Formula & Symmetry & Case & Method & Ionization potential [eV] \\
\hline
PtTe7Se32 & P1 & (10-1) surface & ML-r2SCAN+rVV10 & 5.31 \\
Cd₂Cs₂Si₂O₇ & No. 1 & (-111) face & ML-r2SCAN+rVV10 & 4.94 \\
zirconium titanium oxide Zr₂TiO₆ & No. 60 & (311) face & ML-r²SCAN & 7.03 \\
zinc-blende AlSb & - & (100) face & ML-r2SCAN+rVV10 & 5.09 \\
NaMoO₂(SeO₄)·H₂O & No. 14 & (10-2) face & ML-r²SCAN & 6.91 \\
aluminum vanadium telluride Al₂VTe₄ & No. 65 & (112) face & ML-r2SCAN+rVV10 & 4.95 \\
GeZrO₄ & No. 14 & (10-2) face & ML-r2SCAN+rVV10 & 7.95 \\
SrBeI4 & Pnma & (103) surface & ML-r²SCAN & 6.48 \\